Surrogate-model predictions for known or invented materials

When an Os$_{3}$Sn electrode on Al$_{2}$O$_{3}$ is calculated with ML-r²SCAN (remark: a learned potential made the glass), the unrelaxed work of adhesion is 0.47 J m-2. We ran ML-r²SCAN on a dilute Ag solute in Ga (space group Fm-3m) and found that its solution enthalpy referenced to the pure solute element is 0.28 eV. We ran ML-r²SCAN on Na$_{4}$YbGe$_{2}$Se$_{6}$ (space group C2, no. 5) and found that its hole effective mass is 34 mₑ. We ran ML-r2SCAN+rVV10 on strontium magnesium cadmium telluride (SrMgCd$_{6}$Te$_{8}$) (space group P$\bar{4}$3m, no. 215) and found that its modulus of elasticity in shear is 9.8 GPa. We ran ML-r2SCAN+rVV10 on monolayer WSSe (S side down) on CoSi2(110) and found that its rigid work of separation is 0.57 J m-2. We ran ML-optB86b-vdW on rubidium strontium iodide (RbSr$_{2}$I$_{5}$) (space group I4/mcm, no. 140) and found that its ΔE$_{f}$ is -1.70 eV atom⁻¹. We ran ML-r2SCAN+rVV10 on C18H14V2O4S (space group P-1) and found that its ΔE$_{f}$ is -0.26 eV atom⁻¹. When WNi4 on 4H-SiC(000-1) is calculated with ML-r²SCAN, the interfacial energy σ is 1.30 J m-2.